Estimated by a model fitted to DFT

Crystal, Functional, Remark, Result
hexagonal Mg(0001)/hexagonal Hf₅Al₃N(101̄0) interface, estimated r2SCAN+rVV10, -, work of separation (WoS) 1.97 J/m2
cubic InP(111)B/rhombohedral Sb₂Te₂Se(0001) interface, estimated r2SCAN+rVV10, -, work of separation (WoS) 0.26 J/m2
Sr(001) coating on Ta-terminated TaB₂(0001) (aluminium diboride type), estimated r2SCAN+rVV10, "this method has passed no lab check, and failed one on pairs that react", interfacial cleavage energy 1.75 J/m2
cubic YZn(100)/tetragonal MgF₂(101) interface, estimated r2SCAN+rVV10, this method failed a lab check: work of separation, work of separation (WoS) 1.08 J/m2
fcc Rh(111)/B2 ErMg(111) interface, estimated r2SCAN+rVV10, -, work of separation (WoS) 4.22 J/m2
rock-salt PaN(111)/cubic PtAl(111) interface, estimated r2SCAN+rVV10, -, work of separation (WoS) 4.44 J/m2
Fm-3m Ir(111) on Fm-3m PbTe(110), estimated r2SCAN+rVV10, this method failed a lab check: work of separation, work of separation (WoS) 1.58 J/m2
tetragonal TaMoN(001)/hexagonal BaAgP(101̄0) interface, estimated r2SCAN+rVV10, this method failed a lab check: work of separation, work of separation (WoS) 0.77 J/m2
cubic V₃Sn(110)/body-centered tetragonal In(110) interface, estimated r2SCAN+rVV10, -, work of separation (WoS) 3.07 J/m2
CsCl-type ThTe(110)/cubic CaSe(100) interface, estimated r2SCAN+rVV10, this method failed a lab check: work of separation, work of separation (WoS) 0.64 J/m2
Co(0001) on KCl(001) (rock salt structure), estimated r2SCAN+rVV10, this method failed a lab check: a work of adhesion's change between two substrates, interfacial cleavage energy 0.46 J/m2
orthorhombic Ca₂Ge(011)/pyrochlore Gd₂Sn₂O₇(110) interface, estimated r2SCAN+rVV10, -, work of separation (WoS) 1.54 J/m2